Machine-learning estimates, not calculations

monoclinic HfO2, W on Hf's site next to W on Hf's site | estimated HSE06 (remark: shallow levels aren't counted) | transition level below conduction band (+4/+3) 3.35 eV